Estimates, from a fitted model

For each compound: ML-estimated elastic constant C11 [GPa]; ML-estimated incompressibility [GPa]; ML-estimated mean atomic volume [Å³]
CrTaBr [Im-3m]: 141 57 19.09
Ti0.15V0.85: 201 147 14.30
Li0.4Pd5.6 [P63/mmc]: 238 181 14.72
Nb0.9W0.1: 262 183 17.83
SnCu2S4: 94 70 19.36
CuBrF: 55 22.7 18.45
KAl9Ni6: 198 113 14.92
Zr5NbGe2C5: 340 175 14.24
KBaF3: 77 40.1 20.4
Sn0.3Ti0.7S2: 128 41.9 20.3
InCu [Pm-3m]: 109 79 17.40
Fe0.97V0.03S2: 310 139 13.79
HfNb: 167 127 20.0